# Output of a DFT surrogate for real and hypothetical materials (not calculations)

Sc4AgAlGa2 [R-3m] | ML-r2SCAN | predicted bandgap energy: 0.00 eV
Ga3Pd4Ca4 [C2/c, No. 15] | ML-r2SCAN | direction-averaged coefficient of linear thermal expansion (CLTE) at room temperature: 15.1 ×10⁻⁶ K⁻¹
YbPd2Si3 [P6/mmm], (10-10) surface | an ML model of the study of adsorption in HSE06+D4 (starting from r²SCAN's structures) | oxygen adsorption energy E_ads at the HSE06-D4 level: -1.55 eV
amorphous ZrO2/Pb3Ti interface, with 7 O/nm² at the interface | ML-r2SCAN (remark: a learned potential made the glass) | unrelaxed work of adhesion: 3.24 J m-2
amorphous Hf0.6Mg0.4O1.6 on Ge | ML-r²SCAN with hybrid band edges (remark: a learned potential made the glass; this method failed a lab check) | Ec(insulator) - Ec(semiconductor): 2.86 eV
Ni(N) alloy at 400 K | ML-r2SCAN | grain-boundary segregation free energy ΔG_seg: -0.93 eV
Al16O23 (10-1) surface [C2, No. 5], from the bulk band edges | ML-HSE06 | ionisation energy: 6.16 eV
MgK4As2 [R-3m, No. 166] | ML-r²SCAN+rVV10 | bulk modulus: 16.8 GPa